* NOSc4Te2 [P2/m, no. 10]: ML-DFT (r2SCAN) transverse sound speed 3.4 km/s
* CaOSZn [P6_3mc, no. 186]: ML-DFT (r2SCAN) electron mass (in the ab plane) 0.26 m_e
* Ag(001) on LaPO4(010) (monazite structure): ML-r²SCAN+rVV10 (remark: this method failed a lab check) work of adhesion (at most twice the metal's surface energy) 0.5 J/m²
* PTb6 [P-3m1, no. 164]: ML-r²SCAN+rVV10 (remark: 4f moments left out) net moment 0.00 μB/atom